According to ML-DFT-r2SCAN, largely disordered Lu₃Cd on an a-ZrO₂ substrate (remark: a learned potential made the glass) has a work of separation with slabs frozen at the interface geometry of 4.97 J/m^2. At the ML-r2SCAN+rVV10 level, amorphous Ge₀.₄₃Te₀.₂₇Se₀.₂₁As₀.₀₉ (remark: a learned potential made the glass) shows a Young's modulus of elasticity of 28.3 GPa. According to ML-DFT-PBEsol, a (010)-oriented Sr₂GaRh₂ surface (Cmce) has a vacuum work function of 2.31 eV. At the ML-DFT-PBEsol level, the (111) surface of Ag3Sr2 (P4/mbm) shows a surface energy γ of 0.65 J/m^2.